Q: What does ML-r²SCAN give for CaAg4O12 (Im-3m)?
A: The bulk over shear modulus is 2.99.

Task: estimate the ML-r²SCAN result for ScHfRhCr (I4/mmm).
Answer: bulk over shear modulus 2.05

Q: What does ML-r²SCAN give for La2MgZnCo2Ge4 (Pmmn)?
A: The bulk over shear modulus is 1.56.

Q: What does ML-r²SCAN give for V₅Mo₄Ni (P4/mmm)?
A: The bulk over shear modulus is 3.42.

Q: What does ML-r²SCAN give for SrAu₃In₄ (R3̄)?
A: The bulk over shear modulus is 3.36.

Q: What does ML-r²SCAN give for MgNi3C4 (Cmcm)?
A: The bulk over shear modulus is 2.35.

Q: What does ML-r²SCAN give for Ti₂CoPdPt₂Al₂ (P4̄m2)?
A: The bulk over shear modulus is 3.66.

Task: estimate the ML-r²SCAN result for Sr3Be2O5 (P21/c).
Answer: bulk over shear modulus 1.91

Task: estimate the ML-r²SCAN result for Zn3Ca3Ru4O14 (I-42m).
Answer: bulk over shear modulus 2.51

Task: estimate the ML-r²SCAN result for AcGa₂ (P6/mmm).
Answer: bulk over shear modulus 1.27

Q: What does ML-r²SCAN give for Ca3Mg7Ag11Te2 (P42/mnm)?
A: The bulk over shear modulus is 2.68.

Q: What does ML-r²SCAN give for La₁₂Cu₂SnRu₃Rh₂ (R3̄m)?
A: The bulk over shear modulus is 2.60.

Q: What does ML-r2SCAN+U give for Ba24GaV7O40 (I-4m2)?
A: The bulk over shear modulus is 2.17.

Task: estimate the ML-r²SCAN result for Hg2P3I (Pbcn).
Answer: bulk over shear modulus 2.01

Q: What does ML-r²SCAN give for Sc₂Ni₂Sn (P4₂/mnm)?
A: The bulk over shear modulus is 2.42.

Q: What does ML-r2SCAN+rVV10 give for P₁₄H₃₄Br₄O₄ (P1̄)?
A: The bulk over shear modulus is 2.32.

Task: estimate the ML-r2SCAN+U result for Zn2Si5O12 (P2).
Answer: bulk over shear modulus 1.184

Q: What does ML-r²SCAN give for La₂MgZn₃Cu₅Rh (Pmn2₁)?
A: The bulk over shear modulus is 3.27.

Q: What does ML-r²SCAN give for Sc₆AsSe₃S₂ (C2/m)?
A: The bulk over shear modulus is 1.66.

Task: estimate the ML-r²SCAN result for Tb₂Ta₃GaFe₅Co₂ (R3m).
Answer: bulk over shear modulus 2.01

Task: estimate the ML-r²SCAN result for Y₂Ni₂In (Cmmm).
Answer: bulk over shear modulus 2.20

Q: What does ML-r2SCAN+rVV10 give for CuIrIn₄ (P2/c)?
A: The bulk over shear modulus is 3.39.

Q: What does ML-r²SCAN give for Zr₃B₄Bi₂ (P6̄m2)?
A: The bulk over shear modulus is 1.65.

Task: estimate the ML-r2SCAN+rVV10 result for Mg₂Ag₄SnGeTe₈ (I4̄).
Answer: bulk over shear modulus 3.56

Q: What does ML-r²SCAN give for BaCa₈Zn₄ (I4/mmm)?
A: The bulk over shear modulus is 1.90.

Q: What does ML-r²SCAN give for Li₁₆Zr₃ScIrRh₃ (F4̄3m)?
A: The bulk over shear modulus is 1.98.

Q: What does ML-r2SCAN+rVV10 give for Y4S3 (R-3m)?
A: The bulk over shear modulus is 1.91.

Q: What does ML-r²SCAN give for MnAl₂Sn (Cmcm)?
A: The bulk over shear modulus is 1.43.

Task: estimate the ML-r²SCAN result for Sr₂Sb (P6̄2c).
Answer: bulk over shear modulus 1.47

Q: What does ML-r²SCAN give for Lu₃Zr₁₅Al₄Pt₈ (C2)?
A: The bulk over shear modulus is 2.67.

Q: What does ML-r²SCAN give for Nb₃Ga₂As (P4₁32)?
A: The bulk over shear modulus is 1.87.

Q: What does ML-r²SCAN give for PbTi₄S₈ (F4̄3m)?
A: The bulk over shear modulus is 2.41.